Output of a DFT surrogate for known or invented materials (not calculations).

Calculations on MnCo₂S₄ (No. 227) with ML-HSE06 yield a predicted band gap of 1.8 eV.